Estimated by a model fitted to DFT

| Crystal | Symmetry | Case | Theory | Remark | Result |
|---|---|---|---|---|---|
| monoclinic HfO2 | - | boron–aluminum defect pair (B_Hf–Al_Hf) | ML-predicted HSE06 | shallow levels aren't counted | triple acceptor level (2-/3-) below Ec 0.16 eV |
| SiO2 | P3221 | migration of the selenium interstitial, α-quartz, net charge 0 | ML-estimated r2SCAN | - | migration barrier 0.71 eV |
| alpha-Al2O3 | - | vacancy–arsenic defect pair (V_Al–As_Al) | ML-estimated HSE06 | - | complex binding energy for neutral defects (positive if bound) 6.77 eV |
| diamond-cubic Ge | Fd-3m | titanium–sulfur defect pair (Ti_Ge–S_Ge) | estimated HSE06 | - | complex binding energy for neutral defects (positive if bound) 0.8 eV |
| HfSiO4 | I41/amd | potassium–yttrium defect pair (K_i–Y_Hf) | surrogate HSE06 | - | complex binding energy for Fermi level at the valence band maximum (positive if bound) 0.25 eV |
| diamond cubic Si | Fd-3m | palladium–gallium defect pair (Pd_Si–Ga_Si) | ML-predicted HSE06 | - | complex binding energy for Fermi level at the valence band maximum (positive if bound) 1.2 eV |
| zinc-blende Si0.5Ge0.5 | - | antimony–magnesium defect pair (Sb_Si–Mg_Si), an ordered alloy | ML-predicted HSE06 | - | complex binding energy for neutral defects (positive if bound) 1.29 eV |
| InGaZnO4 | P2/m | migration of the iron interstitial, ordered crystalline, singly positive | estimated HSE06 | - | migration barrier 0.41 eV |
| 2H-MoS2 | P63/mmc | tantalum–arsenic defect pair (Ta_Mo–As_Mo) | surrogate HSE06 | shallow levels aren't counted | acceptor ionization energy (0/1-) 0.39 eV |
| wurtzite GaN | - | yttrium–tin defect pair (Y_Ga–Sn_Ga) | estimated HSE06 | - | complex binding energy for Fermi level at the conduction band minimum (positive if bound) -0.03 eV |
| 4H-SiC | P63mc | Al on C's site next to B on C's site | ML-estimated HSE06 | shallow levels aren't counted | donor ionization energy (1+/0) 2.33 eV |
| fluorite CeO2 | - | cobalt–chlorine defect pair (Co_i–Cl_O) | ML-estimated HSE06 | shallow levels aren't counted | transition level (6+/5+) above Ev 0.03 eV |
| bixbyite In2O3 | Ia-3 | tungsten–beryllium defect pair (W_In–Be_In) | surrogate HSE06 | - | complex binding energy for (Be_In-W_In)^2+ formed from Be_In^1- + W_In^3+ (positive if bound) 1.45 eV |
| 2H-AlN | - | zirconium–strontium defect pair (Zr_Al–Sr_Al) | surrogate HSE06 | - | complex binding energy for (Sr_Al-Zr_Al)^2- formed from Sr_Al^1- + Zr_Al^1- (positive if bound) -0.16 eV |
| ordered Hf0.5Zr0.5O2 | Pc | nitrogen–carbon defect pair (N_i–C_Hf), an ordered alloy | estimated HSE06 | - | complex binding energy for (C_Hf-N_i)^1+ formed from C_Hf^0 + N_i^1+ (positive if bound) 2.07 eV |
| 2H-WS2 | P63/mmc | Ge on W's site next to interstitial S | ML-HSE06 | shallow levels aren't counted | double acceptor level (1-/2-) below Ec 0.8 eV |